Within ML-r2SCAN + SOC, Bi7MoO45Pt7V7 (space group R3m) is found to have a conduction-band spin splitting Δ_c of 9.9 meV.
Within ML-r²SCAN, Sc5SSe5 (space group C2/m) is found to have a reflectivity at 450 nm of 21.6 %.
LaMgSb2Ti (space group I-4m2) was studied in ML-r²SCAN, where its reflectivity at 633 nm equals 41.2 %.
PdRhRuSn (space group P4mm) was studied in ML-r²SCAN, where its reflectivity at 450 nm equals 56.8 %.
Within ML-r2SCAN+rVV10, C3H3NO2Te2 (space group P21/c) is found to have a m*_DOS (electrons) of 2.51 m_0.
HgGaBr4 (space group P-1) was studied in ML-r2SCAN+rVV10, where its energy offset between the first and second valence bands equals 0.204 eV.
Within ML-r²SCAN, RhSr3Zn3 (space group Fd-3m) is found to have a Pugh's ratio B/G of 1.98.
Within ML-r2SCAN+rVV10 with HSE06 band edges, a Sb_Te center in CdTe (space group Fm-3m) (at the chemical potential limit most favorable to the defect) (remark: further charges may be stable) is found to have a charge-state 0 formation energy (E_F at the VB maximum) of 0.84 eV.
Within ML-r2SCAN+rVV10, amorphous tin boron oxynitride (Sn0.66B0.34O1.644N0.124) (remark: a learned potential made the glass) is found to have an average bond length of 1.958 Å.
Within ML-r2SCAN+rVV10, Ba5Ge2O6Pb5Te6 (space group C2/m) is found to have a vibrational Helmholtz free energy at 600 K of -205 meV per atom.
AuCaGePt (space group P4/nmm) was studied in ML-r²SCAN, where its ρλ product along the best axis equals 12.7 ×10⁻¹⁶ Ω m².
Within ML-r2SCAN+rVV10, Ge5MgTe6 (space group C2/m) is found to have a 11 component of the elastic stiffness tensor in Voigt notation of 99 GPa.
Within ML-r2SCAN+rVV10 shifted to the HSE06 gap, PSe4TlZn (space group Pna21) is found to have a birefringence in the long-wavelength limit of 0.065.
Within ML-r²SCAN, Au3Ba3In8 (space group Immm) is found to have a VLT (10 nm film) of 21.1 %.
Within ML-r2SCAN+U, double perovskite Ca2NiO6Os is found to have a 12 component of the elastic stiffness tensor in Voigt notation of 122 GPa.
Within ML-r²SCAN, ErFMoO4 (space group P21/c) is found to have a ν of 0.308.
Within ML-r2SCAN+rVV10 and r2SCAN, Cu6NbTe8V (space group P-4m2) is found to have a maximum thickness-shear-mode (TSM) coupling coefficient k² of 0.6 %.
As2O7Pb2 (space group C2) was studied in ML-r²SCAN, where its predicted direct band gap equals 3.43 eV.
Within ML-r2SCAN+rVV10 shifted to the HSE06 gap, C8H16Cl5RhO2 (space group P-1) is found to have a constringence of 27.1.
Within ML-r²SCAN, Pd5AgAu3In (space group C2/m) is found to have a net spin moment of 0.000 μ_B/atom.
La3NbPt3W2Y9 (space group P3m1) was studied in ML-r²SCAN, where its interband ε_2 averaged over 800–2500 nm equals 40.4.
BiCaTaO6 (space group P42nm) (at 300 K) was studied in ML-r2SCAN+U, where its heat-capacity-weighted mean anharmonic linewidth relative to frequency (%) equals 1.94.
Within ML-r²SCAN, F26Mg7Ra6 (space group Immm) is found to have an integrated molar absorption coefficient of the strongest IR band of 1118 km/mol.
Within ML-r²SCAN, Sn9Sr2Y (space group P4/mmm) is found to have an interband ε_2 at 1.5 eV of 38.3.
Within ML-r2SCAN+rVV10, Sc11Bi6Sb2 (space group Cmmm) is found to have a mass per unit volume of 7.01 g/cm^3.
Within ML-r²SCAN, GaIrV (space group P-62m) is found to have an interband ε_2 at 3 eV of 21.5.
Within ML-r²SCAN, UTaTe (space group P4/nmm) is found to have a maximum ρλ over the transport axes of 101 ×10⁻¹⁶ Ω m².
Within ML-r²SCAN, AsAuNb (space group P-62m) is found to have a maximum ρλ over the transport axes of 31.1 ×10⁻¹⁶ Ω m².
Within ML-r²SCAN, Li2O2 (space group P-62m) is found to have a predicted derivative of the band gap with respect to ln V of -0.79 eV.
Fdd2 Sr3As4(010) on Pm-3m BaSnO3(100) was studied in ML-r2SCAN+rVV10 with HSE06 band edges, where its conduction-band offset (Sr3As4 minus BaSnO3) equals 1.31 eV.
C19H16AuClP2 (space group Cc) was studied in ML-r2SCAN+rVV10 shifted to the HSE06 gap, where its ideal solar cell efficiency for a 0.5 μm thick absorber with direct absorption only equals 0.0 %.
Within ML-r2SCAN + SOC, C18F18Cl2O (space group P-1) is found to have a conduction-band spin splitting Δ_c of 0.0 meV.